Values estimated by a neural network (not calculations):

When Ag$_3$CoAl$_7$Ba (Cmcm) is calculated with ML-r²SCAN, the ΔH$_f$ is -0.23 eV/atom.

We ran ML-r²SCAN+rVV10 on amorphous Si$_{0.76}$Ba$_{0.24}$O$_{1.76}$ (remark: a learned potential made the glass) and found that its ΔE$_f$ is -3.08 eV/atom.

When MgHg2Se2S (Cmc21) is calculated with ML-r²SCAN, the shear modulus is 14.8 GPa.

When WK$_2$Br$_2$Cl$_4$ (P$\bar{3}$) is calculated with ML-r²SCAN+rVV10, the estimated band gap is 0.57 eV.